* Zr3TaCr4Co2Ni2 (P-31m, #162): ML-r²SCAN bulk modulus 140 GPa
* NaS2 (101) surface (Pnnm, #58), from the bulk band edges: ML-r²SCAN ionization energy 4.75 eV
* fcc Cr, dilute S impurity: ML-r²SCAN heat of solution from its element 1.12 eV
* Ba2NbAg2 (P4/mbm, #127), neutral V_Ag center, at the Ag-rich extreme: ML-r²SCAN defect formation energy 0.64 eV